A fitted model's guesses for materials that may not exist (not calculations)

With ML-r2SCAN with HSE06 band edges, we obtain for a vanadium interstitial in monoclinic VON [C2/m] (under the most favorable growth conditions for the defect) (remark: further charges may be stable) a formation energy with Fermi level in mid gap of 0.06 eV.
With ML-r2SCAN+rVV10 with HSE06 band edges, we obtain for F_Te in monoclinic Nb2SiTe4 [P21/c] (under the most favorable growth conditions for the defect) (remark: further charges may be stable) a formation energy with Fermi level in mid gap of 2.19 eV.